Learned estimates of DFT results for materials that may not exist.

PdTe2/single-layer phosphorene contact by ML-r2SCAN+rVV10 => Wad (unrelaxed) 0.33 J/m²